Predictions of a model fitted to DFT.

[ML-r2SCAN] non-crystalline Se-Zn-Te (34 at.% Zn and 18 at.% Te, balance Se) (remark: a learned potential made the glass): static dielectric constant ε0 = 15
[ML-r2SCAN] non-crystalline Al-Si-Y-O (cation ratio Al:Si:Y = 65:28:7) (remark: a learned potential made the glass): static dielectric constant ε0 = 8
[ML-r2SCAN] amorphous N80B20 oxide (remark: a learned potential made the glass): static dielectric constant ε0 = 6.6
[ML-r2SCAN] amorphous Si25Sb35Te40 (remark: a learned potential made the glass): static dielectric constant ε0 = 23
[ML-r2SCAN] non-crystalline B₀.₅C₀.₅:H (34 at.% H, 2.288 g/cc) (remark: a learned potential made the glass): static dielectric constant ε0 = 10
[ML-r2SCAN] amorphous Te82Na18 oxide (remark: a learned potential made the glass): static dielectric constant ε0 = 21
[ML-r2SCAN] non-crystalline Zn-B-O (cation ratio Zn:B = 65:35) (remark: a learned potential made the glass): static dielectric constant ε0 = 9
[ML-r2SCAN] non-crystalline Hf-Zr-Al-La-O (cation ratio Hf:Zr:Al:La = 62:24:10:4) (remark: a learned potential made the glass): static dielectric constant ε0 = 20
[ML-r2SCAN] non-crystalline Hf-B-O (cation ratio Hf:B = 96:4) (remark: a learned potential made the glass): static dielectric constant ε0 = 19
[ML-r2SCAN] non-crystalline Zn-Sn-Ga-In-O (cation ratio Zn:Sn:Ga:In = 77:8:8:7) (remark: a learned potential made the glass): static dielectric constant ε0 = 13
[ML-r2SCAN] non-crystalline Zn-Ge-W-O (cation ratio Zn:Ge:W = 49:30:21) (remark: a learned potential made the glass): static dielectric constant ε0 = 11
[ML-r2SCAN] non-crystalline Hf-Si-Ba-O (cation ratio Hf:Si:Ba = 42:35:23) (remark: a learned potential made the glass): static dielectric constant ε0 = 12
[ML-r2SCAN] non-crystalline Si₂₁.₆La₉.₃Al₆.₃O₅₅.₃N₇.₅ (remark: a learned potential made the glass): static dielectric constant ε0 = 10
[ML-r2SCAN] amorphous Sn62Ga23Zn15 oxide (remark: a learned potential made the glass): static dielectric constant ε0 = 14
[ML-r2SCAN] non-crystalline Hf-Si-Mg-Sc-O (cation ratio Hf:Si:Mg:Sc = 49:33:15:3) (remark: a learned potential made the glass): static dielectric constant ε0 = 12
[ML-r2SCAN] amorphous Nb85Ga10Ir5 oxide (remark: a learned potential made the glass): static dielectric constant ε0 = 22
[ML-r2SCAN] non-crystalline Si-Ba-Na-O (cation ratio Si:Ba:Na = 63:24:13) (remark: a learned potential made the glass): static dielectric constant ε0 = 8
[ML-r2SCAN] non-crystalline In-Ta-Ga-Ge-O (cation ratio In:Ta:Ga:Ge = 46:36:12:6) (remark: a learned potential made the glass): static dielectric constant ε0 = 16
[ML-r2SCAN] non-crystalline Si₂₃La₁₂.₇Al₅.₃O₃₀.₆N₂₈.₃ (remark: a learned potential made the glass): static dielectric constant ε0 = 14
[ML-r2SCAN] non-crystalline Si-K-Ge-O (cation ratio Si:K:Ge = 39:37:24) (remark: a learned potential made the glass): static dielectric constant ε0 = 6.3
[ML-r2SCAN] non-crystalline Se-Sb-Ge (32 at.% Sb and 22 at.% Ge, balance Se) (remark: a learned potential made the glass): static dielectric constant ε0 = 24
[ML-r2SCAN] non-crystalline Se-Sb-Ge (35 at.% Sb and 25 at.% Ge, balance Se) (remark: a learned potential made the glass): static dielectric constant ε0 = 27
[ML-r2SCAN] amorphous Ag66Zn34 oxide (remark: a learned potential made the glass): static dielectric constant ε0 = 16
[ML-r2SCAN] amorphous Si44Bi39Ta17 oxide (remark: a learned potential made the glass): static dielectric constant ε0 = 14